compound, space group, case, method, remark, transition level above valence band (+1/0) [eV]
strontium hafnium sulfide, #62, antisite Hf on the Sr sublattice (Hf_Sr), ML-r2SCAN with HSE06 band edges, further charges may be stable, 2.28